Q: What does ML-r²SCAN+rVV10 give for non-crystalline CaO–SiO₂–TiO₂–Ta₂O₅ (59.5 mol% CaO, 19.5 mol% SiO₂, 18.5 mol% TiO₂, 2.6 mol% Ta₂O₅) (remark: a learned potential made the glass)?
A: The Young's modulus is 79 GPa.

Task: estimate the ML-r²SCAN+rVV10 result for amorphous La39Sn30Zn17In14 oxide (remark: a learned potential made the glass).
Answer: Young's modulus 95 GPa

Task: estimate the ML-r²SCAN+rVV10 result for amorphous Ge52Hf38Zr10 oxide (remark: a learned potential made the glass).
Answer: Young's modulus 94 GPa

Q: What does ML-r²SCAN+rVV10 give for non-crystalline Te₆₇Al₁₈Sb₁₅ (remark: a learned potential made the glass)?
A: The Young's modulus is 22 GPa.

Q: What does ML-r²SCAN+rVV10 give for non-crystalline C₆₉H₁₇N₅Si₉ (2.438 g/cc) (remark: a learned potential made the glass)?
A: The Young's modulus is 249 GPa.

Task: estimate the ML-r²SCAN+rVV10 result for amorphous Ga97In3 oxide (remark: a learned potential made the glass).
Answer: Young's modulus 118 GPa

Task: estimate the ML-r²SCAN+rVV10 result for non-crystalline Se₄₅Ge₃₇As₁₈ (remark: a learned potential made the glass).
Answer: Young's modulus 27 GPa

Task: estimate the ML-r²SCAN+rVV10 result for amorphous Ge14S51Te35 (remark: a learned potential made the glass).
Answer: Young's modulus 16 GPa